Estimates from a network trained on simulations for known or invented materials (not simulated directly):

Crystal	Symmetry	System	Theory	Formation energy of a close antisite pair [eV]
MgAl2O4	Fd-3m, no. 227	one aluminum and one magnesium atom with their lattice sites swapped, charge: 0	ML-DFT (r2SCAN)	0.87